Estimated by a model fitted to DFT

## hexagonal Nb4AlC3(0001) grown on cubic InP(111)A
ML-predicted r2SCAN+rVV10 results
remark: this method failed a lab check: work of separation
separation work: 3.06 J m⁻²

## MgF2(100) (rutile structure) with a V(110) overlayer
ML-predicted r2SCAN+rVV10 results
remark: this method failed a lab check: a work of adhesion's change between two substrates
ideal work of separation (W_sep): 0.81 J m⁻²

## B1 HoS(100) grown on cubic YIr2(111)
ML-predicted r2SCAN+rVV10 results
separation work: 2.21 J m⁻²

## CsCl-type HoRh(111) grown on tetragonal AlInAs2(001) [zincblende (100)]
ML-predicted r2SCAN+rVV10 results
remark: this method failed a lab check: work of separation
separation work: 2.5 J m⁻²